Surrogate-model predictions

SiO2(10-10) [P3221] on a BiTaO4(010) [Pnna] substrate by ML-r²SCAN+rVV10 -> work of separation 1.93 J/m²
interface between Re(0001) and TiO2-terminated BaTiO3(001) by ML-r²SCAN+rVV10 (remark: this method failed a lab check: a work of adhesion's change between two substrates) -> work of separation 2.15 J/m²